Task: estimate the ML-r²SCAN with HSE06 band edges result for $\mathrm{Mg_{Sc}}$ in orthorhombic scandium tungstate (defect formation energy minimized over growth conditions) (remark: further charges may be stable).
Answer: defect formation energy of the 0 charge state for E$_{F}$ at the valence band edge 2.16 eV